A fitted model's guesses (not first-principles results):

We ran ML-r²SCAN on LaRu4P4 [P4/mmm] and found that its CIELAB lightness L* is 74.

When tetragonal MnNi₂Sn [P4/mmm] is calculated with ML-r²SCAN, the CIELAB lightness L* is 75.

We ran ML-r²SCAN on monoclinic Au₃BaSe₉ [C2/m] and found that its CIELAB lightness L* is 67.

We ran ML-r²SCAN on hexagonal N₂PbSc₄Te [P6̄m2] and found that its CIELAB lightness L* is 73.

We ran ML-r²SCAN on trigonal Ba₂Mg₂Sr [P3̄m1] and found that its CIELAB lightness L* is 76.

When TeHfFeIr [F-43m] is calculated with ML-r²SCAN, the CIELAB lightness L* is 73.

When orthorhombic Au₂In₁₀Pd₃Rh₉ [Cmmm] is calculated with ML-r²SCAN, the CIELAB lightness L* is 77.

We ran ML-r²SCAN on TiTa3V8 [P3m1] and found that its CIELAB lightness L* is 83.

When hexagonal CaInNi₂ [P6₃/mmc] is calculated with ML-r²SCAN, the CIELAB lightness L* is 76.

When CaMgIn4Ge4 [Cm] is calculated with ML-r²SCAN, the CIELAB lightness L* is 81.

When orthorhombic Ba₃Ge₄Ni₄ [Immm] is calculated with ML-r²SCAN, the CIELAB lightness L* is 75.

We ran ML-r²SCAN on tetragonal RhSc₂Si₂ [P4/mbm] and found that its CIELAB lightness L* is 74.

When orthorhombic BiSr₆Zn₂ [Immm] is calculated with ML-r²SCAN, the CIELAB lightness L* is 74.

When La2Al4InGaBiSb [Imm2] is calculated with ML-r²SCAN, the CIELAB lightness L* is 82.

We ran ML-r2SCAN+rVV10 on orthorhombic AlBaSb₂Te₄ [I222] and found that its CIELAB lightness L* is 66.

We ran ML-r²SCAN on W2AlPd6 [C2/m] and found that its CIELAB lightness L* is 81.